Estimated by a model fitted to DFT

formula; functional; work of separation [J/m²]
hexagonal Be(0001)/W5Si3-type V₅Si₃(101); ML-predicted r²SCAN+rVV10; 3.3